Estimates, from a fitted model

Each compound, then its ML-estimated formation enthalpy [eV/atom]
HfNbN<sub>3</sub>: -1.40
SrNdInO<sub>4</sub>: -2.95
Ni<sub>0.6</sub>Co<sub>2.4</sub>P<sub>1.95</sub>: -0.53
BO2: -1.97
Sb<sub>2</sub>O<sub>2</sub>Si<sub>2</sub>: -1.14
Sr<sub>3</sub>N<sub>2</sub>: -0.70
CuSi: -0.04
Pt<sub>2</sub>Te: -0.18
InClO: -1.70
LiNd<sub>3</sub>FeMnO<sub>10</sub>: -2.79
TmRu2: -0.34
Ga3Al5O12: -3.03
Y4Ge3: -0.97
RbScCs<sub>2</sub>Cl<sub>6</sub>: -2.43
Ti<sub>3</sub>N<sub>4</sub>: -1.55
CaTl<sub>2</sub>: -0.36
CdNi<sub>2</sub>: -0.02
ScPd<sub>5</sub>: -0.50
KCS: -0.54
ScI<sub>3</sub>: -1.40
Gd<sub>4</sub>CuMo<sub>2</sub>O<sub>11</sub>: -2.93
NaCa10N7: -0.89
Ce2ZrN3: -1.89
Cr23Si6: -0.22